{"compound": "amorphous La68Sn27Ga5 oxide", "method": "ML-r2SCAN+rVV10", "remark": "a learned potential made the glass", "modulus of elasticity [GPa]": 87}
{"compound": "Br6IrSc", "space_group": "C2, #5", "method": "ML-hybrid DFT (HSE06)", "estimated bandgap energy [eV]": 3.1}
{"compound": "Pd2NiSi", "space_group": "Cmcm", "method": "ML-DFT (r2SCAN)", "K_0 [GPa]": 192}
{"compound": "AgCa2ScSe4", "space_group": "P2_1, #4", "method": "ML-r2SCAN and r2SCAN+rVV10", "electronic part of the relative permittivity (ε_el)": 7.0}